Output of a DFT surrogate for known or invented materials (not simulated directly)

At the ML-r2SCAN level, strontium lanthanum oxide (SrLa2O4) (Fd-3m, no. 227) shows an electron effective mass of 0.57 m_e. At the ML-r2SCAN level, Ga3NaSi2N6 (P31m, no. 157) shows an electron effective mass of 0.30 m_e.